Neural-network predictions for possibly hypothetical materials (not calculations).

compound  symmetry  case  method  remark  result
InAs/InAsP (18.75% P) heterostructure on a (110) InP substrate  -  -  ML-HSE06 + SOC  this method failed a lab check  conduction-band edge of the second layer above that of the first layer 0.08 eV
V-terminated V3Si(001)/Ga(010) interface  -  -  ML-r2SCAN+rVV10  this method failed a lab check  ideal work of separation 3.05 J/m^2
Al0.6875Ga0.3125As0.5625P0.4375/AlP heterostructure on a (001) ZnSe substrate  -  -  ML-HSE06 + SOC  this method failed a lab check  valence-band edge of the first layer above that of the second layer 0.40 eV
Nb14RhGa  Cmmm, #65  (021) slab  ML-DFT-r2SCAN  -  surface energy per unit area 2.43 J/m^2
BaSr4B5RhO10  Cc, #9  (100) slab  ML-DFT-r2SCAN  -  surface energy per unit area 0.75 J/m^2
ZrAl5  F-43m, #216  -  ML-DFT-r2SCAN  -  estimated band gap 0.00 eV
Cs2Ru(SbO)Cl5·2H2O  P21/c  Cs migration by the vacancy mechanism, charge: 1, path: the easiest  ML-r2SCAN on a learned potential's paths  -  migration energy 0.53 eV
amorphous La0.54Ga0.22Si0.14W0.1O1.72  -  -  ML-r2SCAN+rVV10  a learned potential made the glass  ΔE_form -3.16 eV/atom